# Properties predicted by machine learning for materials that may not exist (not first-principles results)

With ML-r2SCAN+U, we obtain for monoclinic CdZnP$_{2}$O$_{7}$ in P2$_{1}$/c (calculated at 300 K) a κ$_{L}$ (isotopically pure) of 1.97 W m⁻¹ K⁻¹.
With ML-DFT-r2SCAN, we obtain for triclinic Ge1 Hg1 O3 in P-1 a κ$_{L}$ (avg., isotopically pure, 300 K, r2SCAN-BTE) of 1.96 W m⁻¹ K⁻¹.
Calculations on monoclinic Ru$_{3}$Ra$_{2}$O$_{2}$F$_{12}$ in P2$_{1}$ (calculated at 300 K) with ML-DFT-r2SCAN yield a κ$_{L}$ (isotopically pure) of 1.21 W m⁻¹ K⁻¹.
Calculations on tetragonal Sc$_{4}$Cu$_{3}$Sr$_{3}$O$_{12}$ in I4/mcm (calculated at 300 K) with ML-DFT-r2SCAN yield a κ$_{L}$ (isotopically pure) of 2.52 W m⁻¹ K⁻¹.
With ML-DFT-r2SCAN, we obtain for monoclinic W$_{2}$YCsO$_{8}$ in C2/c (calculated at 300 K) a κ$_{L}$ (isotopically pure) of 2.68 W m⁻¹ K⁻¹.
With ML-DFT-r2SCAN, we obtain for Zn3AsP in P21/m (at 300 K) a κ$_{L}$ (isotopically pure) of 1.23 W m⁻¹ K⁻¹.
Calculations on monoclinic La$_{2}$MnTe$_{4}$ in C2/m (calculated at 300 K) with ML-r2SCAN+rVV10 yield a κ$_{L}$ (isotopically pure) of 1.25 W m⁻¹ K⁻¹.
With ML-DFT-r2SCAN, we obtain for trigonal ordered Cs$_{1.5}$Rb$_{0.5}$TeO$_{4}$ in P$\bar{3}$m1 a κ$_{L}$ (avg., isotopically pure, 300 K, r2SCAN-BTE) of 0.52 W m⁻¹ K⁻¹.
With ML-DFT-r2SCAN, we obtain for triclinic K$_{2}$HgTe$_{2}$O$_{6}$ in P$\bar{1}$ a κ$_{L}$ (avg., isotopically pure, 300 K, r2SCAN-BTE) of 0.88 W m⁻¹ K⁻¹.
With ML-DFT-r2SCAN, we obtain for Mg2ZnTe3 in Imm2 (temperature: 300) a κ$_{L}$ (avg., isotopically pure, 300 K, r2SCAN-BTE) of 12.2 W m⁻¹ K⁻¹.
Calculations on monoclinic Al$_{14}$P$_{8}$Te$_{9}$ in P2$_{1}$ with ML-DFT-r2SCAN yield a κ$_{L}$ (avg., isotopically pure, 300 K, r2SCAN-BTE) of 7.1 W m⁻¹ K⁻¹.
With ML-DFT-r2SCAN, we obtain for tetragonal GaTa$_{3}$BaO$_{10}$ in P$\bar{4}$2m (calculated at 300 K) a κ$_{L}$ (isotopically pure) of 3.3 W m⁻¹ K⁻¹.
Calculations on monoclinic LaY$_{3}$S$_{6}$ in P2$_{1}$/m (temperature: 300) with ML-r2SCAN+rVV10 yield a κ$_{L}$ (avg., isotopically pure, 300 K, r2SCAN-BTE) of 3.7 W m⁻¹ K⁻¹.
With ML-DFT-r2SCAN, we obtain for Ti2Be4AgBiSeO13 in P1 (at 300 K) a κ$_{L}$ (isotopically pure) of 2.57 W m⁻¹ K⁻¹.
With ML-DFT-r2SCAN, we obtain for trigonal InNa$_{3}$O$_{2}$ in P3m1 (calculated at 300 K) a κ$_{L}$ (isotopically pure) of 2.77 W m⁻¹ K⁻¹.
Calculations on orthorhombic Co$_{3}$YO$_{6}$ in Cmcm (temperature: 300) with ML-DFT-r2SCAN yield a κ$_{L}$ (avg., isotopically pure, 300 K, r2SCAN-BTE) of 39 W m⁻¹ K⁻¹.
With ML-r2SCAN+U, we obtain for FrTb2Ti2SbTeO13 in R-3m (at 300 K) a κ$_{L}$ (isotopically pure) of 4.4 W m⁻¹ K⁻¹.
With ML-r2SCAN+rVV10, we obtain for BeZn3Cu2Te5S in P-1 (at 300 K) a κ$_{L}$ (isotopically pure) of 4.4 W m⁻¹ K⁻¹.
Calculations on trigonal Mn$_{2}$Al$_{2}$B$_{2}$Mo$_{2}$O$_{13}$ in P3m1 (calculated at 300 K) with ML-r2SCAN+U yield a κ$_{L}$ (isotopically pure) of 9.4 W m⁻¹ K⁻¹.
With ML-DFT-r2SCAN, we obtain for Sr3V6Sn2GeO24 in Cm (at 300 K) a κ$_{L}$ (isotopically pure) of 1.08 W m⁻¹ K⁻¹.
With ML-r2SCAN+rVV10, we obtain for Be6Zn2Si3SnTe16 in P-1 a κ$_{L}$ (avg., isotopically pure, 300 K, r2SCAN-BTE) of 3.6 W m⁻¹ K⁻¹.
Calculations on tetragonal Bi$_{5}$AuBa$_{8}$ in I$\bar{4}$ (temperature: 300) with ML-r2SCAN+rVV10 yield a κ$_{L}$ (avg., isotopically pure, 300 K, r2SCAN-BTE) of 0.71 W m⁻¹ K⁻¹.
Calculations on monoclinic Ni$_{2}$Zn$_{2}$O$_{5}$ in Cm (calculated at 300 K) with ML-r2SCAN+U yield a κ$_{L}$ (isotopically pure) of 11.8 W m⁻¹ K⁻¹.
With ML-DFT-r2SCAN, we obtain for CsAuTeSe2 in C2/m (at 300 K) a κ$_{L}$ (isotopically pure) of 0.46 W m⁻¹ K⁻¹.